Estimates, from a fitted model

Table. ML-estimated volume per atom [Å³].
Mg0.96Co0.04O, 9.37
Sr2TlH7O7, 10.52
Fe4V5O13, 10.14
SrAu1.94Ti0.06 (space group Imma), 23.9
CaGe2N2O2, 13.30
PrB2Ir2N, 12.84
BeFeAg6Cl10, 22.7
Yb3Zr6Mn2, 23.6
Rb2KNdB2O6, 15.91
SrTa0.9P0.1Se3, 25.2
CoCu2Y2O6, 12.17
YbZr2, 26.6
AgPtF6 (space group P-1), 13.39
CsEuS4Sn (space group P2_12_12_1), 29.1
RhW, 14.52
MnAsOCl8, 25.5
Ba2FeNiO5, 14.59
SrNaInO3, 13.77
K4Ho2Mn2SbO10, 14.48
Sm2Si0.08Sn1.92O7, 12.98
CaH2SiPdO5, 10.92
Sr2ZnGe2Se6O, 25.7
Sr2MnS3, 24.4
Ga2H4C2P2O9F2, 11.02
Rb2PtAl2, 31.9
Ni8Bi8SRh, 19.33
RbCoCl4, 27.4
Mn2Ge2Os, 14.35
NbAg3HSF7, 14.26
NaGd2Al2FeO8, 11.32
KAg2LaO3, 18.53
Na4ZrSe4, 27.2